1. hexagonal BeO (101̄0)/tetragonal CuInS₂ (101) interface: ML-r²SCAN+rVV10 with HSE06 band edges CBO (BeO relative to CuInS₂) 5.43 eV